Approximate values from a learned model:

According to ML-r²SCAN, Na8SnGe6O18 (R-3m) has an ω_LO,max of 792 cm^-1.

According to ML-r2SCAN+rVV10 and r2SCAN, ordered Mg0.2Cd0.8Te (R3m, No. 160) has an ω_LO,max of 271 cm^-1.

At the ML-r²SCAN level, TlF3 (P-3c1, No. 165) shows an ω_LO,max of 493 cm^-1.

At the ML-r2SCAN+U and HSE06 level, Co3TiSn2O9 (P-3m1, No. 164) shows an ω_LO,max of 766 cm^-1.

According to ML-r2SCAN+rVV10 and r2SCAN, BaAl2Te2Se2 (Cccm) has an ω_LO,max of 391 cm^-1.

At the ML-r2SCAN and r2SCAN+rVV10 level, K2TeBr6 (P2_1/c, No. 14) shows an ω_LO,max of 218 cm^-1.

At the ML-r2SCAN and HSE06 level, MgCuAs4P4O22 (C2/c, No. 15) shows an ω_LO,max of 1238 cm^-1.

At the ML-r²SCAN level, MgZrNb2O8 (P2, No. 3) shows an ω_LO,max of 876 cm^-1.

According to ML-r²SCAN, K3In2As3 (Cmce, No. 64) has an ω_LO,max of 226 cm^-1.

At the ML-r2SCAN+U and HSE06 level, CaMn3(VO4)3 (Imma, No. 74) shows an ω_LO,max of 888 cm^-1.

At the ML-r2SCAN+rVV10 and r2SCAN level, LaSc3O6 (P6_3/mmc, No. 194) shows an ω_LO,max of 729 cm^-1.

At the ML-r2SCAN+U and PBEsol+U level, Sr3Si2O7 (I4/mmm, No. 139) shows an ω_LO,max of 793 cm^-1.

At the ML-r2SCAN+U and HSE06 level, Cu8Ho2O5(PO4)4 (C2, No. 5) shows an ω_LO,max of 1171 cm^-1.

At the ML-r2SCAN+U and HSE06 level, Ra3FeSbO7 (I4mm) shows an ω_LO,max of 685 cm^-1.

At the ML-r2SCAN+rVV10 and r2SCAN level, Fr3AlSe4 (P6_3mc, No. 186) shows an ω_LO,max of 413 cm^-1.

At the ML-r2SCAN+U and PBEsol+U level, ZnCs2InSb4 (I-42m, No. 121) shows an ω_LO,max of 180 cm^-1.